Estimates, from a fitted model

For each compound: ML-estimated highest optical phonon frequency [cm⁻¹]; ML-estimated indentation hardness [GPa]; ML-estimated Young's modulus [GPa]; ML-estimated melting point [K]
H8LaNaO7 = 3373, 1.41, 42.8, 676
DySCl = 319, 2.18, 54, 1484
Li2PdN2 = 777, 5.6, 144, 1142
trigonal Ca0.15Ba2.85Nb2ZnO9 (P-3m1, no. 164) = 798, 9.1, 179, 1960
SrPtO2 = 591, 6.0, 135, 1807
Sr(HO)2 (P-3m1) = 3948, 2.66, 48.1, 1007
Sc5OCl8 = 488, 2.95, 52, 1080
KInO2 = 485, 3.61, 136, 1837
BaAu2SnSe4 = 238, 1.31, 32.3, 1028
Ta3Cl = 282, 5.9, 175, 2053
InBi0.15Sb0.85 = 176, 1.93, 53, 675
monoclinic HoCrO4F (C2/m, no. 12) = 969, 4.72, 88, 1462
Na2Ni2Pt = 305, 2.66, 78, 1085
orthorhombic Ag3Cs2GaO4 (Ibam, no. 72) = 648, 2.38, 35.2, 1034
RbCrO3F = 995, 1.48, 22.1, 633
Rb2SCl6 = 384, 0.95, 20.6, 759
Ni0.96Cu0.04O = 450, 6.0, 222, 2067
KAg2SbBr6 = 197, 0.60, 16.9, 618
MgNbS3 = 424, 3.97, 92, 1514
Tb5Ge3Se6O7 = 639, 5.1, 98, 1588
Y4Mo3O12 = 748, 9.5, 198, 1973
La1.02Y0.18Sr2.7RuO7.31 = 745, 7.0, 142, 2051
Mg(GeSb)2 = 238, 2.93, 71, 844
Hf0.1Zr5.9O11 = 737, 11.3, 247, 2788